Estimated by a model fitted to DFT

When HfB2(0001) deposited on MoSi2(001) is calculated with estimated r²SCAN+rVV10, the interfacial work of separation is 4.8 J m-2.
We ran estimated r²SCAN+rVV10 on YZn(110) deposited on Os(0001) and found that its interfacial work of separation is 3.91 J m-2.
We ran estimated r²SCAN+rVV10 on SnTe(111) deposited on YOF(0001) and found that its interfacial work of separation is 0.21 J m-2.
We ran estimated r²SCAN+rVV10 on R-3m B6P(10-11) on R-3 MgPdF6(01-12) and found that its interfacial work of separation is 2.87 J m-2.
When Fe(110) deposited on Mo2B(101) is calculated with estimated r²SCAN+rVV10 (remark: this method has passed no lab check, and failed one on pairs that react), the interfacial work of separation is 4.69 J m-2.
We ran estimated r²SCAN+rVV10 on P213 PtAl(110) on R-3m Bi(01-12) and found that its interfacial work of separation is 1.8 J m-2.
When Ni(001) on NbC(001) (rock salt structure) is calculated with estimated r²SCAN+rVV10 (remark: this method has passed no lab check, and failed one on pairs that react), the interfacial work of separation is 3.39 J m-2.
We ran estimated r²SCAN+rVV10 on Fm-3m Rh(100) on I4/mmm Cs2HgO2(001) (remark: this method failed a lab check: work of separation) and found that its interfacial work of separation is 0.62 J m-2.